These calculated values have been blurred a little, so none is exact.

When Zr on Si's site next to interstitial Cu in α-quartz SiO2 (P3221) (remark: the host may rearrange around Zr_Si–Cu_i(-1)) is treated with approximate r2SCAN meta-GGA, the (+1/-1) defect level above the top of the valence band is about 4.95 eV.
For the nitrogen–vacancy pair moving on the oxygen sublattice in rhombohedral lanthanum aluminum oxide (singly positive), the highest transition-state energy among solute hops expected from approximate HSE06 hybrid DFT is 0.81 eV.
For the interface between In0.5Al0.5As and the InP(001) substrate, the ΔEv (In0.5Al0.5As relative to InP) at the approximate r2SCAN meta-GGA level of theory is about 0.27 eV.
If you need the migration barrier in the (0 0 1) plane for He migration by the interstitial mechanism in MoS2 (P63/mmc, bulk 2H, charge 0), approximate r2SCAN meta-GGA gives 1.12 eV.
